About these data: all values are estimated by a machine-learned model of the named method and are neither calculated nor measured. Some random noise has been added.

The ML-estimated HSE06 functional places the defect-defect binding energy for Sn at a site normally held by Si directly beside In on a host lattice site in silicon (remark: all defects neutral) at -0.1 eV.
Next is silicon with interstitial Na sitting right next to the Zn_i defect (remark: all defects neutral), where ML-estimated HSE06 puts the pairwise binding energy at 0.75 eV.
With ML-estimated HSE06, the defect-defect binding energy for a defect pair in silicon with the Au interstitial next to interstitial Ni (remark: all defects neutral) is 0.6 eV.
In ML-estimated HSE06, the interstitial detachment energy (cost of moving the added interstitial far from the cluster, all species neutral) associated with the complex formed when a single Hf interstitial joins a vacancy with two P on neighbouring lattice sites in Si is 3.22 eV.
Q: What is the ML-estimated HSE06 defect-defect binding energy for an interstitial Zn atom immediately neighbouring the Au interstitial in silicon (remark: all defects neutral)? A: 1.1 eV.
Density functional theory with ML-estimated HSE06 puts the complex binding energy (sum of the two neutral formation energies minus that of the neutral pair) for Cd substituting for Si and a single Ru interstitial side by side in Si at 2.1 eV.
If ML-estimated HSE06 is used for a single Nb atom replacing Ge adjacent to Cr at an interstitial site in SiGe, the resulting binding energy (separated minus paired, all defects neutral) is about 2.5 eV.
At the ML-estimated HSE06 level, the neutral complex binding energy for Cu at a site normally held by Ge directly beside one Hf atom in an interstitial position in Ge is 2.2 eV.
For the complex formed when a single Pt interstitial joins the vacancy-centred As3V cluster in Ge, the trapping energy (energy released when the neutral cluster binds one more neutral interstitial) expected from ML-estimated HSE06 is about 2.90 eV.
The ML-estimated HSE06 prediction for the association energy (energy released on pairing, with all species neutral) of a complex of Sn occupying one Si site and Ru at an interstitial site at nearest-neighbour separation in silicon is 0.11 eV.
As for Ga occupying one Ge site and an interstitial O atom in adjacent positions in the germanium lattice, the pair binding strength (energy by which the neutral pair lies below its separate neutral constituents) with ML-estimated HSE06 comes out at 0.4 eV.
